A fitted model's guesses for possibly hypothetical materials (not simulated directly)

When a (1 1 0)-oriented surface of Mg$_3$CdV$_2$F$_{12}$ [Cmm2, orthorhombic] is calculated with ML-r2SCAN+U, the surface energy σ is 0.78 J/m².
We ran ML-r2SCAN+rVV10 on the (10-10) surface of Sc2BiS [P-6m2] and found that its surface energy σ is 0.92 J/m².